| Compound | Symmetry | System | Functional | Remark | Result |
|---|---|---|---|---|---|
| trigonal Ac2O3 (0001)/cubic RbF (100) heterostructure | - | - | ML-r2SCAN+rVV10 with HSE06 band edges | - | valence offset (film less substrate) 3.16 eV |
| Fr2Ca3H10 | Pnma, #62 | - | ML-HSE06 | - | predicted band gap 3.76 eV |
| Ra2CaO2F2 | I4/mmm, #139 | - | ML-r2SCAN | - | mean electron mass 0.43 electron masses |
| SrScBe7 | R-3m | - | ML-r2SCAN | - | predicted band gap 0.00 eV |
| TiTaTc2 | Fm-3m, #225 | (311) slab | ML-r2SCAN | - | work function 3.85 eV |
| AgMg2GaTe4 | I-42m, #121 | point defect Ra_Te, growth conditions giving the lowest defect formation energy | ML-r2SCAN+rVV10 with HSE06 band edges | further charges may be stable | formation energy with Fermi level in mid gap 3.79 eV |
| CoZn13–ZnO (000-1) interface | - | - | ML-r2SCAN | - | interface energy 0.91 J/m² |
| europium thulium copper sulfide (EuTmCuS3) | Cmcm, #63 | Cu antisite on the Tm site | ML-r2SCAN with HSE06 band edges | further charges may be stable; 4f levels left out | transition level above valence band (+1/0) 0.25 eV |
| melt-quenched amorphous (SnO2)0.84(HfO2)0.16 | - | - | ML-r2SCAN | a learned potential made the glass | static dielectric constant 15.2 |
| Os (0001)/TiSi-terminated Ti5Si3 (0001) interface | - | - | ML-r2SCAN+rVV10 | this method failed a lab check | work of separation 4.66 J/m² |
| Nb3Y electrode on SiO2 | - | - | ML-r2SCAN | a learned potential made the glass | unrelaxed work of separation 2.71 J/m² |
| RuOsSi4 | Cmce | (201) surface, from the bulk band edges | ML-r2SCAN | - | ionization potential 4.88 eV |
| Ba2HgIn2P4 | C2/m | - | ML-HSE06 | - | predicted band gap 0.73 eV |
| Ba0.5Ca0.5Hf0.25Sn0.75O3/AgSbO3 on PrScO3(001) | - | - | an ML model of a dielectric-dependent hybrid+SOC | this method failed a lab check | hole barrier from the first layer into the second -1.28 eV |
| K2GeN2 | Ibam, #72 | (110) slab | ML-r2SCAN | - | surface energy 0.37 J/m² |
| GdMo2O8(O2) | P-1, #2 | - | ML-r2SCAN+rVV10 | without LO-TO splitting | top optical phonon 1131 cm⁻¹ |
| Sr2GeS3 | Cm, #8 | - | ML-r2SCAN+rVV10 | - | energy of formation -1.72 eV per atom |
| FrNaAgAs | R32, #155 | (01-12) slab, from the bulk band edges | ML-r2SCAN | - | ionization potential 2.42 eV |
| Bi | R-3m | dilute Mg solute | ML-r2SCAN+rVV10 | - | heat of solution from its element 0.38 eV |
| Pt8Zn | I4/mmm, #139 | - | ML-r2SCAN | - | predicted band gap 0.00 eV |
| UWO6 | R-3, #148 | - | ML-r2SCAN+U | without LO-TO splitting | top optical phonon 963 cm⁻¹ |
| Al2RhSe5 | Pm | - | ML-r2SCAN+rVV10 | - | bulk modulus 36.9 GPa |
| K4Mn3Ti9N16 | P1, #1 | - | ML-r2SCAN | - | bulk modulus 118 GPa |
| MnV2O6 | C2/m, #12 | (10-1) slab | ML-r2SCAN | - | ionization potential 6.05 eV |